Machine-learning estimates, not calculations

crystal; system; functional; remark; result
HfO2; Co atom at an interstitial site in the +3 charge state, monoclinic; ML-estimated r2SCAN; -; energy barrier for diffusion (excluding formation) 3.67 eV
4H-SiC; H_i-Mn_i pair; ML-HSE06; shallow levels aren't counted; thermodynamic charge transition level (+2/+1) from the valence band 1.04 eV
cubic GaAs; Si on Ga's site next to Y on Ga's site; surrogate HSE06; -; binding energy (positive if they attract) (between neutral defects) 0.08 eV
α-quartz SiO2; Sr at a site normally held by Si paired with a single Si vacancy at nearest-neighbour distance; ML-HSE06; -; binding energy with the Fermi level at the valence band's top 4.59 eV